Rough figures, taken from calculations and perturbed at random

compound & space group & system & method & transition level above valence band (+2/+1) [eV] \\
\hline
monoclinic HfO2 & P21/c & Ba on Hf's site next to interstitial Cu & approximate HSE06 hybrid DFT & 0.73 \\